AlFeCa2O6 (P4/mmm)
functional: ML-r²SCAN+U
remark: without LO-TO splitting
top zone-centre optical mode: 742 cm^-1

C2/m Nb6C5(021) on Ia-3 Sc2O3(100)
functional: ML-r²SCAN+rVV10
remark: this method failed a lab check
work of separation W_sep: 2.00 J m-2

MoAsPO7 (P21/c)
functional: ML-r²SCAN+D4
remark: without LO-TO splitting
top zone-centre optical mode: 1210 cm^-1

Pt2MoMg (P4/mmm)
functional: ML-r²SCAN
shear elastic modulus: 107 GPa

Ga(010)–Ti-terminated CaTiO3(010) interface
functional: ML-r²SCAN+rVV10 with HSE06 band edges
E_c − E_F at the interface: 0.35 eV

Si7Ge7Rh8 (I-4m2)
functional: ML-r²SCAN
ΔE_f: -0.45 eV/atom

SrAl6Co2Si2Pt5Au (C2/m)
functional: ML-r²SCAN
predicted energy band gap: 0.00 eV

CsNaAsO4·H2O (Pna21)
functional: ML-r²SCANh
ε_∞: 2.40

Pd9BiFe5Mn6 (I-4m2)
functional: ML-r²SCAN
ΔE_f: -0.23 eV/atom

Co8Sb16O33 (P1)
functional: ML-r²SCAN+U
bulk elastic modulus: 45.9 GPa

a-AsS (atomic ratio As:S = 55:45)
functional: ML-r²SCAN with HSE06's shift
remark: a learned potential made the glass; this method failed a lab check
predicted Tauc optical gap: 1.65 eV

a-Ta–Hf–O–N (16 at.% Ta, 15.4 at.% Hf, 64.5 at.% O and 4.1 at.% N)
functional: ML-r²SCAN+rVV10
remark: a learned potential made the glass
elastic modulus (E): 124 GPa

PtSi(011) [Pnma] with a Hf3AlN(010) [Cmcm] overlayer
functional: ML-r²SCAN+rVV10
remark: this method failed a lab check
work of separation W_sep: 4.03 J m-2

KGeZrTaO6 (R3m)
functional: ML-r²SCAN
bulk elastic modulus: 114 GPa

Ni3Sn4 on Si(111), with segregated Pd
functional: ML-r²SCAN with HSE06 band edges
remark: this method failed a lab check
E_c − E_F at the interface: 0.61 eV

Pd12Zn2Mg3Pu3 (P21/m), paired Pu-on-Zn and Zn-on-Pu antisites, charge: 0
functional: ML-r²SCAN
E_f (close antisite pair): 1.15 eV